Surrogate-model predictions

We ran estimated HSE06 on Pd occupying one Si site as a nearest neighbour of Ga on the Si sublattice in silicon and found that its complex binding energy with E_F at mid-gap is 0.59 eV.
When one N atom in an interstitial position and Al substituting for Si side by side in 4H-SiC is calculated with ML-HSE06, the complex binding energy for total charge +1 is 1.39 eV.
We ran ML-predicted HSE06 on a C_O substitution paired with substitutional P on the Ga sublattice in β-Ga2O3 and found that its binding energy associated with C_O(+4) + P_Ga(+2) → C_O–P_Ga(+6) is -1.39 eV.
We ran estimated HSE06 on a complex of a Cu_Zn substitution and a Na_i interstitial in wurtzite ZnO (space group P63mc) and found that its binding energy when E_F lies at the valence band's top is -0.02 eV.
When Na on In's site next to interstitial O in zinc-blende InP is calculated with surrogate HSE06, the energy gain upon Na_In(0) + O_i(0) → Na_In–O_i(0) is 0.78 eV.
We ran ML-predicted HSE06 on interstitial O directly beside the F interstitial in zinc-blende GaP (space group F-43m) and found that its binding energy in the neutral charge state is 0.57 eV.
When a complex of Zn occupying one Ga site and In occupying one O site at nearest-neighbour separation in InGaZnO4 (space group P2/m) (an ordered alloy) is calculated with ML-predicted HSE06, the defect-pair binding energy for In_O(0) + Zn_Ga(-1) → In_O–Zn_Ga(-1) is 0.62 eV.
We ran ML-predicted HSE06 on As replacing an O atom next to Ca on the La site in rhombohedral LaAlO3 and found that its fixed-charge binding energy for As_O(-1) + Ca_La(-1) → As_O–Ca_La(-2) is 0.02 eV.
When Mn at an interstitial site and Ca on the Al sublattice side by side in wurtzite AlN (space group P63mc) is calculated with estimated HSE06, the binding energy (positive if they attract) (Fermi level at the valence band's top) is 1.09 eV.
When a complex of the Y-on-Hf substitution and Sn substituting for Hf at nearest-neighbour separation in polar orthorhombic HfO2 is calculated with ML-predicted HSE06, the binding energy (positive if they attract) (Sn_Hf(0) + Y_Hf(-1) → Sn_Hf–Y_Hf(-1)) is 0.07 eV.
When substitutional Re on the Sr site directly beside Te substituting for O in tetragonal SrTiO3 is calculated with surrogate HSE06, the binding energy of the pair in charge state 0 is 0.66 eV.
When the Li-on-Zn substitution as a nearest neighbour of Li on the Zn sublattice in zinc-blende ZnSe (space group F-43m) is calculated with surrogate HSE06, the pair binding energy for a Fermi level at the valence band's top is -0.1 eV.
We ran surrogate HSE06 on one P atom in place of a host N atom immediately neighbouring one Na atom in place of a host Ga atom in wurtzite GaN and found that its charge-neutral pair binding energy is 1.15 eV.
We ran surrogate HSE06 on P replacing a N atom paired with a V_Si vacancy in beta-Si3N4 (space group P63/m) and found that its neutral complex dissociation energy is 5.94 eV.
When a defect pair of a substitutional Sn dopant and interstitial vanadium in Ge-I is calculated with ML-HSE06, the binding energy Eb (positive means attraction) for Sn_Ge⁰ + vanadium_i⁺¹ ⇌ (Sn_Ge–vanadium_i)⁺¹ is 0.12 eV.
When the Re_Mo-Na_i complex in 2H-MoS2 is calculated with ML-predicted HSE06, the binding energy (positive if they attract) (Re_Mo(0) + Na_i(+1) + e⁻ → Re_Mo–Na_i(0)) is -0.04 eV.